Estimated by a model fitted to DFT

crystal	method	remark	work of separation [J/m²]
Fm-3m InTe(111) on P63/mmc Tc(10-10)	ML-predicted r2SCAN+rVV10	-	2.21
P63/mmc NbSe2(0001) on P63/mmc CuS(0001)	ML-predicted r2SCAN+rVV10	-	0.9
Ir (110)/Ta2C (0001) interface	ML-predicted r2SCAN+rVV10	-	6.85
Ni (100)/NiGe (011) interface	ML-predicted r2SCAN+rVV10	-	3.16
WSi2 (101)/Os (10-10) interface	ML-predicted r2SCAN+rVV10	-	5.22
ThRh3 (110)/Zr (0001) interface	ML-predicted r2SCAN+rVV10	-	5.57
CrB4 (001)/Ni2B (211) interface	ML-predicted r2SCAN+rVV10	-	4.26
Cr (110)/fluorite-type NiSi2 (110) interface	ML-predicted r2SCAN+rVV10	this method has passed no lab check, and failed one on pairs that react	3.84